Estimated by a model fitted to DFT

| Crystal | Theory | Work per unit area to separate the interface into two free surfaces [J/m2] |
|---|---|---|
| Ca₄As₂O (001)/CuRhO₂ (10-14) | estimated r2SCAN+rVV10 | 1.99 |
| Ti₂N (111)/FePt (101) | estimated r2SCAN+rVV10 | 4.16 |
| Ti₂InN (10-10)/LaSn₃ (100) | estimated r2SCAN+rVV10 | 1.46 |
| R3c BaB2O4(11-20) on Fm-3m LiCl(100) | estimated r2SCAN+rVV10 | 0.52 |